Estimates, from a fitted model

Each compound, then its ML-estimated volume per atom [Å³]
Rb4Fe2Ge6PtSe18 is 28
Nb6Sr2Te2O21 is 14.2
CB2W2 is 9.7
Mn5Tb (P6/mmm, hexagonal) is 15.6
MoSc3Br3 is 24
ZnCl2O8 is 13.2
Rb2MnClO2F5 (Cmcm) is 17.2
CoSrK2N6O12 is 13.3
BAsSe is 18.4
C9Cl2MoO7 is 16.8
Os2Yb is 17.5
AlTiC5S5I3 is 26
CuNd2Si2O8 is 13.3
CoTa2Tm2O9 is 11.9
Ti2Sc2O (P21/c, monoclinic) is 16.4
K2CaO4 (Pnma, orthorhombic) is 16.7
Cr3SmCs3O12 is 19.1